Estimated by a model fitted to DFT

Al2O3 in C2/m, Y(i) carrying total charge +3, θ-phase by ML-r2SCAN -> migration energy 1.38 eV
4H-SiC, nearest-neighbor pair of Si at a C site and Pt on the C site by ML-estimated HSE06 -> pair binding energy for a Fermi level at the valence band's top 0.21 eV
hexagonal La2O3, extra, interstitial C atom beside a missing O atom by ML-HSE06 (remark: shallow levels aren't counted) -> transition level above valence band (0/-1) 4.53 eV
polar orthorhombic HfO2, vacancy on the Hf sublattice and Se substituting for O side by side by ML-predicted HSE06 -> binding energy (positive if they attract) (Se_O(+2) + v_Hf(0) → Se_O–v_Hf(+2)) 6.12 eV
silicon, Bi on Si's site next to interstitial Mn by ML-estimated HSE06 -> binding energy (positive if they attract) (between neutral defects) 0.44 eV
β-Ga2O3, complex of sulfur replacing an oxygen atom and a carbon interstitial by ML-HSE06 (remark: shallow levels aren't counted) -> transition level above valence band (+2/+1) 2.45 eV